formula; symmetry; theory; L* (CIELAB colour)
Co10GaIr10Sc2; Immm, no. 71; ML-r2SCAN; 82.6
TiIn3Ni2Rh; P63/mmc; ML-r2SCAN; 77.4
FeNb3V; Cmcm, no. 63; ML-r2SCAN; 83.2
K9Mg4; P6_3/mmc, no. 194; ML-r2SCAN; 87.5
AuIn8Y2; Cm, no. 8; ML-r2SCAN; 87.1
Ir2Mo3Nb2; C2/m, no. 12; ML-r2SCAN; 82.8
Cu5Ir4Nb4; Cm, no. 8; ML-r2SCAN; 79.6
BaGa6InOs; I4/mmm, no. 139; ML-r2SCAN+U; 78.7
NbRh2V; Fm-3m, no. 225; ML-r2SCAN; 80.2
In2LiNi5; I4/mmm, no. 139; ML-r2SCAN; 80.3
TbPt2Sn; P63/mmc; ML-r2SCAN; 71.1
CaCo4Y; F-43m, no. 216; ML-r2SCAN; 82.8
In3Ta2Se2; C2/m; ML-r2SCAN+rVV10; 76.3
Fe3MnNi2Rh9Ti12; R-3m, no. 166; ML-r2SCAN; 77.5
Au3Mg2Pt; Fmmm, no. 69; ML-r2SCAN; 82.2
CaInPd2Zr; P2_1/m, no. 11; ML-r2SCAN; 76.5